Machine-learning estimates for materials that may not exist:

[ML-DFT-r2SCAN] Cu4Ga4Al4CaLi3 [#217]: rigidity modulus = 57 GPa
[ML-r2SCAN+rVV10] C12H28BrN [#82]: effective hole mass = 18.2 m0
[ML-DFT-HSE06] Cu6AsNbN8 [P63mc]: predicted band gap E_g = 0.90 eV
[ML-DFT-r2SCAN] Ru4PrP12 [#146]: compression modulus = 165 GPa